Compound & Symmetry & Method & Remark & Result \\
\hline
BaAs$_{2}$S$_{4}$ & P1 & ML-DFT (r2SCAN) & - & B$_{0}$ 19.6 GPa \\
tetragonal Hf$_{5}$Te$_{4}$(110)/antifluorite Ir$_{2}$P(110) & - & ML-r2SCAN+rVV10 & this method failed a lab check & separation work 2.25 J m-2 \\